Properties predicted by machine learning for possibly hypothetical materials (not calculations):

[ML-r2SCAN+rVV10] WSe₂(0001) (P6₃/mmc) covered by Ti(0001) (P6₃/mmc) (remark: this method failed a lab check): work of separation = 1.52 J/m²
[ML-r2SCAN+rVV10] Y₆WO₁₂(011̄2) (R3̄) covered by LaAlO₃(112̄0) (R3̄c) (remark: this method failed a lab check): work of separation = 1.70 J/m²
[ML-r2SCAN+rVV10] Al₂O₃(100) (C2/m) covered by TaSe₃(001) (P2₁/m) (remark: this method failed a lab check): work of separation = 0.30 J/m²
[ML-r2SCAN+rVV10] B₆P(0001) (R3̄m) covered by Cu₂ZnSiS₄(010) (Pmn2₁) (remark: this method failed a lab check): work of separation = 1.77 J/m²
[ML-r2SCAN+rVV10] Fm-3m Th(100) on Pm-3m ScF3(100) (remark: this method failed a lab check): work of separation = 0.96 J/m²
[ML-r2SCAN+rVV10] Pa-3 RuTe2(110) on P21/m V2O5(001), fit 2 (remark: this method failed a lab check): work of separation = 0.63 J/m²
[ML-r2SCAN+rVV10] TiAl(110) (P4/mmm) covered by SrN₂O₆(100) (Pa3̄), lattice match 2 (remark: this method failed a lab check): work of separation = 3.76 J/m²
[ML-r2SCAN+rVV10] SiO₂(001) (P4₁2₁2) covered by HoMg(110) (Pm3̄m) (remark: this method failed a lab check): work of separation = 2.91 J/m²
[ML-r2SCAN+rVV10] Ag₂SO₄(011) (Fddd) covered by NbGa₃(101) (I4/mmm) (remark: this method failed a lab check): work of separation = 1.66 J/m²
[ML-r2SCAN+rVV10] Au(111) (Fm3̄m) covered by PdAs₂(100) (Pa3̄), lattice match 2 (remark: this method failed a lab check): work of separation = 1.65 J/m²
[ML-r2SCAN+rVV10] Fe(110) (Im3̄m) covered by PtSb(101̄0) (P6₃/mmc) (remark: this method failed a lab check): work of separation = 2.61 J/m²
[ML-r2SCAN+rVV10] ZrSiO₄(110) (I4₁/amd) covered by LiI(100) (Fm3̄m) (remark: this method failed a lab check): work of separation = 0.48 J/m²
[ML-r2SCAN+rVV10] Fe₂O₃(0001) (R3̄c) covered by Cu₃Au(100) (Pm3̄m) (remark: this method failed a lab check): work of separation = 1.98 J/m²
[ML-r2SCAN+rVV10] LaN(100) (Fm3̄m) covered by Ti₂AlN(0001) (P6₃/mmc) (remark: this method failed a lab check): work of separation = 2.62 J/m²
[ML-r2SCAN+rVV10] RbErO₂(101̄4) (R3̄m) covered by Ir₃Si(001) (I4/mcm) (remark: this method failed a lab check): work of separation = 1.34 J/m²
[ML-r2SCAN+rVV10] MgAl₂O₄(110) (Fd3̄m) covered by SrO₂(001) (I4/mmm) (remark: this method failed a lab check): work of separation = 0.90 J/m²